formula, symmetry, theory, E_form (SOC) [eV atom⁻¹]
Y8NiTe4Se3, C2, ML-r²SCAN+rVV10, -1.62
Sr8Y4Ni5Bi, C2/m, ML-DFT-r2SCAN, -0.19
Cd2IrPtCl12, Fm-3m, ML-r²SCAN+rVV10, -0.95
Cs2Rb3TaI9F6, P4_3, ML-r²SCAN+rVV10, -1.98
Ba3BeSb2Rh2O12, Fm-3m, ML-DFT-r2SCAN, -2.05
CsNaGdTaO5, P4/nmm, ML-DFT-r2SCAN, -2.98
Ni2CoTe3, C2/m, ML-DFT-r2SCAN, -0.12
Ca4MgCu3Au2S2, P-3m1, ML-DFT-r2SCAN, -0.93
MgIn2SbAs2P3, Pm, ML-r²SCAN+rVV10, -0.27
CaAg2AuZn, C2/m, ML-DFT-r2SCAN, -0.33
ordered Cd0.2Hg0.8F2, I4/m, ML-DFT-r2SCAN, -1.81
Sr2YbCo2O4Cl2, Amm2, ML-DFT-r2SCAN, -2.38
Sr2Ni10O4(SeO3)4Cl7, Cm, ML-r²SCAN+rVV10, -1.33
KMgCl3·6H2O, C2/c, ML-DFT-r2SCAN, -1.38
Cs2Ce2ScS6, C2/m, ML-r²SCAN+rVV10, -2.07
Cs3La2ScTe6, C2/m, ML-r²SCAN+rVV10, -1.66